Crystal  Symmetry  Theory  E<sub>coh</sub> [eV/atom]
Ta<sub>4</sub>Zr<sub>4</sub>La<sub>2</sub>C<sub>9</sub>  R-3m  ML-r²SCAN  7.56